Properties predicted by machine learning (not simulated directly):

According to ML-r²SCAN, AgLu2KO4 [P-3m1] has a magnetic moment of 0.000 μB per atom.